Estimates for ideal, clean interfaces

P63/mmc Ti2AlN(0001) on P21/c Pd7Se2(001) by ML-r2SCAN+rVV10 => work per unit area to separate the interface into two free surfaces 4.52 J m-2
film of K(110) on BaO(001) by ML-r2SCAN+rVV10 (remark: this method failed a lab check: a work of adhesion's change between two substrates) => reversible work per unit area to separate the interface into two free surfaces 0.24 J m-2
YOF(01-12) (R-3m) on CdF2(111) (Fm-3m) by ML-r2SCAN+rVV10 => work per unit area to separate the interface into two free surfaces 1.61 J m-2
Rb2Se(111) (Fm-3m) on SrTiO3(110) (Pm-3m) by ML-r2SCAN+rVV10 => work per unit area to separate the interface into two free surfaces 0.29 J m-2